Surrogate-model predictions

rhombohedral MgTiO₃ (011̄2) on a rhombohedral GaF₃ (011̄2) substrate | estimated r²SCAN+rVV10 | work of separation: 2.02 J/m²
P4/mmm NbIr(100) on P6/mmm YSi2(11-20) | estimated r²SCAN+rVV10 | work of separation: 3.67 J/m²
hexagonal RhTe (101̄0) on a tetragonal Bi₂MgO₆ (110) substrate | estimated r²SCAN+rVV10 (remark: this method failed a lab check: work of separation) | work of separation: 1.35 J/m²
P63/mmc Hf2S(0001) on Pnma GdAlO3(110) | estimated r²SCAN+rVV10 (remark: this method failed a lab check: work of separation) | work of separation: 2.34 J/m²
I4/m Nb4N5(001) on Cmc21 MoP2(010) | estimated r²SCAN+rVV10 | work of separation: 1.45 J/m²
tetragonal VNi₃ (112) on a hexagonal Os (0001) substrate | estimated r²SCAN+rVV10 | work of separation: 5.58 J/m²
hexagonal Tc (0001) on a cubic SrMg (100) substrate | estimated r²SCAN+rVV10 | work of separation: 2.43 J/m²
RuO₂ (100) with a Co (0001) overlayer | estimated r²SCAN+rVV10 (remark: this method has passed no lab check, and failed one on pairs that react) | work of separation: 3.08 J/m²
cubic Rh₂P (110) on a tetragonal Ni₃P (110) substrate | estimated r²SCAN+rVV10 | work of separation: 2.71 J/m²
hexagonal CuScO₂ (101̄0) on a GaSe (0001) (P6₃/mmc) substrate | estimated r²SCAN+rVV10 | work of separation: 0.3 J/m²
hexagonal MoC (101̄0) on a cubic ZrW₂ (110) substrate | estimated r²SCAN+rVV10 | work of separation: 5.34 J/m²
Pnma HfSi(001) on P63/mmc NiSb(10-10) | estimated r²SCAN+rVV10 | work of separation: 1.69 J/m²
cubic PtSn₂ (111) on a tetragonal OsAl₂ (110) substrate | estimated r²SCAN+rVV10 (remark: this method failed a lab check: work of separation) | work of separation: 2.21 J/m²
cubic YP (100) on an orthorhombic Pd₂B (010) substrate | estimated r²SCAN+rVV10 | work of separation: 1.81 J/m²
W (100) (Pm3̄n) on a rhombohedral GeSb₂Te₄ (0001) substrate | estimated r²SCAN+rVV10 (remark: this method failed a lab check: work of separation) | work of separation: 2.45 J/m²
tetragonal PbF₄ (001) on a tetragonal K₂PtCl₄ (001) substrate | estimated r²SCAN+rVV10 | work of separation: 0.41 J/m²
cubic BaMoO₃ (110) on a hexagonal ThNi₂ (101̄0) substrate | estimated r²SCAN+rVV10 | work of separation: 2.31 J/m²
hexagonal Nb₅N₆ (101̄2) on an orthorhombic Cu₃Ge (100) substrate | estimated r²SCAN+rVV10 | work of separation: 1.8 J/m²
R-3m B6P(10-11) on R-3m Bi2Se3(0001) | estimated r²SCAN+rVV10 | work of separation: 1.04 J/m²
cubic TmAu (100) on a tetragonal TiAl₃ (101) substrate | estimated r²SCAN+rVV10 | work of separation: 3.11 J/m²
W (100) (Im3̄m) on a hexagonal CuI (101̄0) substrate | estimated r²SCAN+rVV10 (remark: this method failed a lab check: work of separation) | work of separation: 2.29 J/m²
rhombohedral Sb (0001) on an orthorhombic Ag₃AsS₄ (010) substrate | estimated r²SCAN+rVV10 (remark: this method failed a lab check: work of separation) | work of separation: 0.38 J/m²
monoclinic TaSe₃ (001) on a cubic YN (100) substrate | estimated r²SCAN+rVV10 (remark: this method failed a lab check: work of separation) | work of separation: 0.8 J/m²
P63/mmc Co(10-10) on Cmcm DyCl3(010) | estimated r²SCAN+rVV10 (remark: this method failed a lab check: work of separation) | work of separation: 0.67 J/m²
cubic HfO₂ (110) on a trigonal CaSb₂O₆ (101̄2) substrate | estimated r²SCAN+rVV10 | work of separation: 1.82 J/m²
cubic LaMg₃ (111) on a hexagonal TiB₂ (0001) substrate | estimated r²SCAN+rVV10 | work of separation: 4.05 J/m²
cubic HoMg (100) on a tetragonal TiAl₃ (101) substrate | estimated r²SCAN+rVV10 | work of separation: 2.84 J/m²
cubic Na (110) on a tetragonal AgInS₂ (101) substrate | estimated r²SCAN+rVV10 (remark: this method failed a lab check: work of separation) | work of separation: 1.46 J/m²
hexagonal Tc (101̄0) on a hexagonal Sr (101̄0) substrate | estimated r²SCAN+rVV10 | work of separation: 2.25 J/m²
hexagonal BN (0001) on a hexagonal GaS (0001) substrate | estimated r²SCAN+rVV10 | work of separation: 0.32 J/m²
Fm-3m Al(111) on P63mc CdSe(10-10) | estimated r²SCAN+rVV10 (remark: this method failed a lab check: work of separation) | work of separation: 0.7 J/m²
tetragonal Nb₅Si₃ (101) on a cubic Au (111) substrate | estimated r²SCAN+rVV10 | work of separation: 3.09 J/m²